Surrogate-model predictions

Task: estimate the ML-r²SCAN+rVV10 result for the Pt3Ge2(001)/LiO(10-10) interface (remark: this method failed a lab check: work of separation).
Answer: work of separation 1.07 J m⁻²

Q: What does ML-r²SCAN+rVV10 give for the MoO3(100)/CuZn(110) interface (remark: this method failed a lab check: a work of adhesion's change between two substrates)?
A: The work of separation is 0.83 J m⁻².

Q: What does ML-r²SCAN+rVV10 give for the MoC(10-11)/Rb2Te(111) interface (remark: this method failed a lab check: work of separation)?
A: The work of separation is 0.57 J m⁻².

Q: What does ML-r²SCAN+rVV10 give for the Ag(111)/ZnO2H2(001) interface (remark: this method failed a lab check: work of separation)?
A: The work of separation is 0.8 J m⁻².

Q: What does ML-r²SCAN+rVV10 give for P63/mmc Mg(10-11) on Pm-3n Nb3Sn(111)?
A: The work of separation is 2.25 J m⁻².

Task: estimate the ML-r²SCAN+rVV10 result for the BaMg2As2(0001)/AlAs(111)B interface.
Answer: work of separation 1.29 J m⁻²

Q: What does ML-r²SCAN+rVV10 give for Pm-3m TiRu(110) on Ia-3 Mg3P2(110) (remark: this method failed a lab check: work of separation)?
A: The work of separation is 2.74 J m⁻².

Q: What does ML-r²SCAN+rVV10 give for the MoB2(10-11)/NiAl(111) interface?
A: The work of separation is 4.44 J m⁻².

Task: estimate the ML-r²SCAN+rVV10 result for the NbB2(10-11)/VN(100) interface.
Answer: work of separation 2.04 J m⁻²

Task: estimate the ML-r²SCAN+rVV10 result for the LaAlO3(10−14)/Zr(0001) interface (remark: this method failed a lab check: a work of adhesion's change between two substrates).
Answer: work of separation 2.42 J m⁻²

Q: What does ML-r²SCAN+rVV10 give for the Be(10-11)/NdOCl(001) interface (remark: this method failed a lab check: work of separation)?
A: The work of separation is 0.31 J m⁻².

Q: What does ML-r²SCAN+rVV10 give for P63/mmc Tm(10-11) on Pm-3n Nb3Te(111)?
A: The work of separation is 2.99 J m⁻².

Q: What does ML-r²SCAN+rVV10 give for the Pd3Te2(021)/hexagonal Co(0001) interface?
A: The work of separation is 2.66 J m⁻².

Q: What does ML-r²SCAN+rVV10 give for the WSi2(001)/Os(0001) interface?
A: The work of separation is 4.75 J m⁻².

Q: What does ML-r²SCAN+rVV10 give for the Au2O3(110)/Co3O4(100) interface?
A: The work of separation is 2.66 J m⁻².

Q: What does ML-r²SCAN+rVV10 give for the RbCl(100)/SnS2(0001) interface?
A: The work of separation is 0.22 J m⁻².

Q: What does ML-r²SCAN+rVV10 give for the Nb3Si(100)/Cd2GeAs4(001) interface (remark: this method failed a lab check: work of separation)?
A: The work of separation is 2.46 J m⁻².

Task: estimate the ML-r²SCAN+rVV10 result for the Ag3Sn(021)/BaAg2(112) interface.
Answer: work of separation 1.51 J m⁻²

Q: What does ML-r²SCAN+rVV10 give for the Ti2N(110)/Cu(001) interface (remark: this method has passed no lab check, and failed one on pairs that react)?
A: The work of separation is 3.28 J m⁻².

Task: estimate the ML-r²SCAN+rVV10 result for the Ti5Si3(0001)/Bi3Se4(0001) interface.
Answer: work of separation 2.81 J m⁻²

Task: estimate the ML-r²SCAN+rVV10 result for the CoGa(110)/SrIn2P2(0001) interface (remark: this method failed a lab check: work of separation).
Answer: work of separation 2.12 J m⁻²

Task: estimate the ML-r²SCAN+rVV10 result for the MgAu(111)/ScSe(100) interface.
Answer: work of separation 1.23 J m⁻²

Q: What does ML-r²SCAN+rVV10 give for the cubic La(100)/Fe3O4(100) interface?
A: The work of separation is 2.92 J m⁻².

Q: What does ML-r²SCAN+rVV10 give for Fd-3m LaMg2(110) on P63/mmc Sc2O2S(0001) (remark: this method failed a lab check: work of separation)?
A: The work of separation is 1.07 J m⁻².